Surrogate-model predictions

{"formula": "wurtzite BeO", "case": "interstitial Hf [+4]", "xc": "surrogate HSE06", "migration enthalpy [eV]": 2.85}